Machine-learning estimates, not calculations

Q: What does ML-r2SCAN+rVV10 give for MgCu₂(111) with a TiRe(110) overlayer?
A: The W_sep is 3.86 J m⁻².

Q: What does ML-r2SCAN+rVV10 give for F-43m TaRuSb(100) on P4mm BaTiO3(100)?
A: The W_sep is 1.73 J m⁻².

Task: estimate the ML-r2SCAN+rVV10 result for LaMg(100) with an α-W(110) overlayer.
Answer: W_sep 2.73 J m⁻²

Task: estimate the ML-r2SCAN+rVV10 result for Pa(101) with a PtTe(0001) overlayer.
Answer: W_sep 2.11 J m⁻²

Q: What does ML-r2SCAN+rVV10 give for BaS(100) with a fcc Co(100) overlayer (remark: this method failed a lab check: work of separation)?
A: The W_sep is 1.07 J m⁻².

Task: estimate the ML-r2SCAN+rVV10 result for KMgH₃(100) with an YP(100) overlayer (remark: this method failed a lab check: work of separation).
Answer: W_sep 0.41 J m⁻²

Q: What does ML-r2SCAN+rVV10 give for Pm-3m NbO(100) on R-3c TeO3(10-11) (remark: this method failed a lab check: work of separation)?
A: The W_sep is 5.76 J m⁻².

Q: What does ML-r2SCAN+rVV10 give for InGaAs₂(001) [zincblende (100)] with a NbPd₃(001) overlayer (remark: this method failed a lab check: work of separation)?
A: The W_sep is 2.6 J m⁻².